{"formula": "TaPd₅", "sg": "No. 189", "xc": "ML-DFT-PBEsol", "resistivity ρ at 300 K [uOhm cm]": 20.2}
{"formula": "Sr₀.₅Pb₀.₅HfO₃/CaHfO₃ interface on LaScO₃(001)", "xc": "an ML model of a dielectric-dependent hybrid + spin-orbit coupling", "remark": "this method failed a lab check", "band offset CBM(second layer) − CBM(first layer) [eV]": 1.34}
{"formula": "K₄RbF₅", "sg": "No. 87", "xc": "ML-DFT (r2SCAN)", "effective mass of electrons [m_e]": 0.53}
{"formula": "Li8FeCo7Ge8", "sg": "P-4m2", "xc": "ML-DFT (r2SCAN)", "E_form [eV per atom]": -0.21}